ML-r2SCAN+rVV10 predicts that the orthorhombic RbCdI3(011) surface [Pnma, No. 62] (from the bulk band edges) has an ionization potential (IP) of 6.2 eV. ML-r2SCAN+rVV10 with HSE06 band edges gives the ruthenium disulfide (100) (Pa-3)/YNiSb (110) (F-43m) heterojunction a valence band offset (RuS2 relative to YNiSb) of -1.3 eV. ML-HSE06+D3 predicts that CaMnSiS4 [Pmn21] has an estimated energy gap of 3.5 eV. ML-r2SCAN predicts that ZnCuSiIrRu2 [Pmc21] has a plasma energy ħω_p of 3.8 eV. ML-HSE06 gives the monoclinic Ag2In2SiSe6(110) surface [Cc, No. 9] (from the bulk band edges) an ionization potential (IP) of 6.1 eV. ML-r2SCAN+rVV10 predicts that Ti0.66Si0.34O1.45N0.36 glass (remark: a learned potential made the glass) has a Young's modulus of elasticity of 121 GPa. ML-r2SCAN+rVV10, quasi-harmonic to first order gives MgSc6ZnNi12Ge5 [R-3] a r²SCAN orientation-averaged coefficient of linear thermal expansion at 300 K of 13 ×10⁻⁶ K⁻¹. ML-r2SCAN gives tetragonal Mg2VCoRh4 [I4/mmm, No. 139] an estimated energy gap of 0.0 eV. ML-r2SCAN+rVV10 gives monolayer Bi2Se3 on VS2 an ideal work of separation (unrelaxed) of 0.3 J m⁻². ML-PBEsol+U predicts that monoclinic AlMoO4 [C2/c, No. 15] has a high-frequency dielectric constant ε∞ of 5.3. ML-r2SCAN+rVV10 with HSE06 band edges predicts that a niobium (110) (Im-3m)/BaCdOS (110) (Cmcm) Schottky contact, lattice match 3 (remark: this method failed a lab check) has an electron injection barrier of 0.6 eV. ML-r2SCAN+rVV10 gives monoclinic Sc4V3Co4Te3 [P2/c, No. 13] an incompressibility of 96 GPa.